{"compound": "CsInBr3", "space_group": "P-3", "method": "ML-r2SCAN and r2SCAN+rVV10", "static dielectric constant": 8}
{"compound": "CoKAlO4", "space_group": "Imma", "method": "ML-r2SCAN+U and HSE06", "static dielectric constant": 9}
{"compound": "K2MgI4", "space_group": "I-42m", "method": "ML-r2SCAN+rVV10", "static dielectric constant": 7}
{"compound": "CdNiO2", "space_group": "R-3m", "method": "ML-r2SCAN+U and HSE06", "static dielectric constant": 14}